ML-HSE06 predicts that Co on Zn's site in Cu2ZnSiS4 [Pc] (remark: further charges may be stable) has an acceptor ionization energy (0/-) of 2.10 eV.
ML-HSE06 gives a Mn-on-Mg substitution (Mn_Mg) in orthorhombic Li₁₂Mg₅Zn₄S₁₅ [Imm2] (remark: further charges may be stable) an acceptor ionization energy (0/-) of 3.92 eV.
ML-HSE06 gives O on P's site in BeGeP2 [I-42d] (remark: further charges may be stable) an acceptor ionization energy (0/-) of 1.08 eV.
ML-HSE06 predicts that a N-on-O substitution (N_O) in monoclinic Rb₂Bi₂(SeO₃)₃F₂ [Cm] (remark: further charges may be stable) has an acceptor ionization energy (0/-) of 1.48 eV.
ML-HSE06 predicts that a Mg-on-La substitution (Mg_La) in orthorhombic SrLaAgSe₂S [Cmcm] (remark: further charges may be stable) has an acceptor ionization energy (0/-) of 0.27 eV.
ML-r2SCAN+rVV10 with HSE06 band edges gives an I-on-S substitution (I_S) in orthorhombic SnS [Pnma] (remark: further charges may be stable) an acceptor ionization energy (0/-) of 1.29 eV.
ML-r2SCAN+rVV10 with HSE06 band edges predicts that an Al-on-Si substitution (Al_Si) in monoclinic Ag₂CdSiTeSe₃ [Cm] (remark: further charges may be stable) has an acceptor ionization energy (0/-) of 0.06 eV.
ML-DD-RSH-CAM gives interstitial F in AlF3 [R-3c] (remark: further charges may be stable) an acceptor ionization energy (0/-) of 6.17 eV.
ML-HSE06 predicts that a Li-on-Ca substitution (Li_Ca) in beta-CaB₄O₇ (remark: further charges may be stable) has an acceptor ionization energy (0/-) of 0.81 eV.
ML-r2SCAN with HSE06 band edges gives Sr on the Tl site (Sr_Tl) in monoclinic Sr₃Tl₂P₄ [C2/c] (remark: further charges may be stable) an acceptor ionization energy (0/-) of 0.12 eV.
ML-r2SCAN with HSE06 band edges gives a vacancy on the Si sublattice (V_Si) in orthorhombic Mg₂SnSiN₄ [Pmn2₁] (remark: further charges may be stable) an acceptor ionization energy (0/-) of 2.62 eV.
ML-r2SCAN+rVV10 with HSE06 band edges gives Sn on Ca's site in CaSnCl6 [R-3] (remark: further charges may be stable) an acceptor ionization energy (0/-) of 3.74 eV.